Machine-learning estimates, not calculations

{"compound": "cubic CsF(100) on orthorhombic SrN₆(001)", "method": "ML-predicted r²SCAN+rVV10", "interface separation energy [J m⁻²]": 0.27}
{"compound": "hexagonal Ta₂GaC(0001) on tetragonal ZnF₂(101)", "method": "ML-predicted r²SCAN+rVV10", "remark": "this method failed a lab check: work of separation", "interface separation energy [J m⁻²]": 1.84}
{"compound": "Ir(111) on Ga-terminated 211 MAX-structured Ti₂GaC(0001)", "method": "ML-predicted r²SCAN+rVV10", "remark": "this method has passed no lab check, and failed one on pairs that react", "work of interfacial separation per unit area [J m⁻²]": 4.38}
{"compound": "orthorhombic Cu₂SnTe₃(010) on orthorhombic Pb₂OClF(111)", "method": "ML-predicted r²SCAN+rVV10", "remark": "this method failed a lab check: work of separation", "interface separation energy [J m⁻²]": 0.36}
{"compound": "4H SiC(11-20) on orthorhombic Sr₂Sn(100)", "method": "ML-predicted r²SCAN+rVV10", "interface separation energy [J m⁻²]": 1.41}
{"compound": "tetragonal FePt(001) on cubic In₂O₃(100)", "method": "ML-predicted r²SCAN+rVV10", "remark": "this method failed a lab check: work of separation", "interface separation energy [J m⁻²]": 1.61}
{"compound": "cubic PdAs₂(110) on hexagonal Ti₃Se₄(10-10)", "method": "ML-predicted r²SCAN+rVV10", "interface separation energy [J m⁻²]": 1.36}
{"compound": "hexagonal Ti₂InN(0001) on cubic Na(111)", "method": "ML-predicted r²SCAN+rVV10", "interface separation energy [J m⁻²]": 1.57}